Ca2Rh3GaGe4 (P-4m2, no. 115) | ML-r2SCAN | α_s (opaque sample) 36 %